Surrogate-model predictions (not simulated directly):

| Formula | Symmetry | System | Theory | Remark | Result |
|---|---|---|---|---|---|
| Cu3Au(111) on NaTaO3(010) (orthorhombic perovskite structure) | - | - | ML-r²SCAN+rVV10 | this method failed a lab check | ideal work of separation 0.61 J/m² |
| fcc Rh | - | V at infinite dilution | ML-r2SCAN | - | solution enthalpy referenced to the pure solute element -1.73 eV |
| Ga₄PdRh₃Sr₂ | P4̄m2, tetragonal | - | ML-r2SCAN | - | heat of formation -0.73 eV/atom |
| VMg₂LaN₄ | P6̄, hexagonal | - | ML-r2SCAN | - | estimated E_g 2.15 eV |